# ML estimates for possibly hypothetical materials (not calculations)

Within an ML model of a learned potential, Si₀.₄₈La₀.₂₆Mg₀.₂₆OxNy glass (N/(N+O) = 0.38) is found to have a density of 4.07 g/cm³.
Within an ML model of a learned potential, La₀.₅Si₀.₄₇Ti₀.₀₃O₁.₇₅ glass is found to have a density of 4.59 g/cm³.
Within an ML model of a learned potential, As₁₉Ga₅Te₇₆ glass is found to have a density of 5.58 g/cm³.
Within an ML model of a learned potential, amorphous Si14As22Se64 is found to have a density of 3.70 g/cm³.
Within an ML model of a learned potential, amorphous TiO2/Al2O3-doped SiO2 (12.3 mol% TiO2 and 2.6 mol% Al2O3) is found to have a density of 2.25 g/cm³.
Within an ML model of a learned potential, Sc₀.₇₈Al₀.₁₈Ta₀.₀₄O₁.₅₄ glass is found to have a density of 3.99 g/cm³.
Within an ML model of a learned potential, As₃₆Sb₆Se₃₄Te₂₄ glass is found to have a density of 4.83 g/cm³.
As₃₁Sb₉Te₆₀ glass was studied in an ML model of a learned potential, where its density equals 5.62 g/cm³.
amorphous S72Sc21Al7 oxynitride with 17% N was studied in an ML model of a learned potential, where its density equals 3.13 g/cm³.
Within an ML model of a learned potential, Si₀.₅₈Y₀.₃₂La₀.₁O₁.₇₉ glass is found to have a density of 3.69 g/cm³.
Within an ML model of a learned potential, amorphous Al52Sb48 oxynitride with 17% N is found to have a density of 4.30 g/cm³.
Within an ML model of a learned potential, amorphous As39Se61 is found to have a density of 4.23 g/cm³.
amorphous As oxynitride with 23% N was studied in an ML model of a learned potential, where its density equals 3.94 g/cm³.
Within an ML model of a learned potential, Ga₁₈S₇₇Sb₅ glass is found to have a density of 2.78 g/cm³.
amorphous As66Ta30Y4 oxynitride with 18% N was studied in an ML model of a learned potential, where its density equals 5.13 g/cm³.
Al₀.₄Si₀.₃₉Ta₀.₁₁Sc₀.₁OxNy glass (N/(N+O) = 0.36) was studied in an ML model of a learned potential, where its density equals 3.68 g/cm³.
Si₀.₆₄Ti₀.₃₆OxNy glass (N/(N+O) = 0.23) was studied in an ML model of a learned potential, where its density equals 2.96 g/cm³.
Within an ML model of a learned potential, amorphous Si72Mg23La5 oxynitride with 6% N is found to have a density of 2.68 g/cm³.
amorphous Sb60Mg36Ti4 oxide was studied in an ML model of a learned potential, where its density equals 4.22 g/cm³.
Within an ML model of a learned potential, amorphous Ge8Sb17Te51Se24 is found to have a density of 5.40 g/cm³.
Within an ML model of a learned potential, Ge₁₉S₇₂Si₉ glass is found to have a density of 2.06 g/cm³.
Si₀.₇₁La₀.₂₉OxNy glass (N/(N+O) = 0.34) was studied in an ML model of a learned potential, where its density equals 3.95 g/cm³.
Ge₁₆Se₆₁Si₇Te₁₆ glass was studied in an ML model of a learned potential, where its density equals 4.08 g/cm³.
Within an ML model of a learned potential, As₁₂Ge₆Sb₁₁Se₃₈Te₃₃ glass is found to have a density of 5.00 g/cm³.